Estimated by a model fitted to DFT

crystal	method	remark	separation work [J m⁻²]
rhombohedral CrCl3(0001) covered by hexagonal Ho(0001)	surrogate r2SCAN+rVV10	this method failed a lab check: work of separation	1.21
Pnma Co2Si(001) on R-3m BaTiF6(10-10)	surrogate r2SCAN+rVV10	this method failed a lab check: work of separation	0.41